Within ML-r2SCAN+rVV10, melt-quenched amorphous Bi₆₄C₃₆ (at.%, mass density 2.741 g cm⁻³) (remark: a learned potential made the glass) is found to have an energy of formation from the elements of 0.29 eV per atom.